Values estimated by a neural network (not calculations).

orthorhombic Al1 B4 Hf1 (Immm, orthorhombic) by ML-r2SCAN → interband contribution to ε2 at 0.5 eV 21.4
tetragonal Sb2 V2 Y1 (P4/mbm, tetragonal) by ML-r2SCAN → interband contribution to ε2 at 0.5 eV 24.7